ordered HfAuIrZn0.5Mg0.5 (P-4m2) by ML-DFT (r2SCAN) -> elastic constant C66 16 GPa
Heusler Cu2ZrIn by ML-DFT (r2SCAN) -> Debye temperature from the mean lattice vibrational frequency 265 K
SiGe (001)–FeB4 interface by ML-r²SCAN with HSE06 band edges (remark: this method failed a lab check) -> p-type Schottky barrier 0.3 eV
TaNb2Au (Cmmm) by ML-DFT (r2SCAN) -> elastic constant C11 265 GPa
YNi11Si (C2/m) by ML-DFT (r2SCAN) -> imaginary part of the interband dielectric function at 0.75 eV 66
Ba2BiCoO6 (C2/m) by ML-r²SCAN shifted to the HSE06 gap -> photovoltaic efficiency limit of a 0.5 μm film from direct optical transitions 17 %
Rb2TlGaI4 (P2/m) by ML-r²SCAN+rVV10 shifted to the HSE06 gap -> long-wavelength index of refraction 2.0
SnSiO3 (Cc) by ML-r²SCAN shifted to the HSE06 gap -> optical birefringence (λ → ∞) 0.05